ML estimates for known or invented materials (not first-principles results).

Within ML-r²SCAN+rVV10, the (11$\bar{2}$0) facet of CaGa$_2$SnO$_6$ (R3) is found to have an ionization energy of 6.72 eV.
Within ML-r²SCAN, the (102) facet of ordered Ga$_{0.75}$Al$_{0.25}$Sb (I$\bar{4}$2m) is found to have an ionization energy of 4.81 eV.
The (100) facet of LaAgTe$_2$ (P2/m) was studied in ML-r²SCAN+rVV10, where its ionization energy equals 5.56 eV.
The (001) facet of RbCd$_4$As$_3$ (P4/mmm) was studied in ML-r²SCAN, where its ionization energy equals 2.22 eV.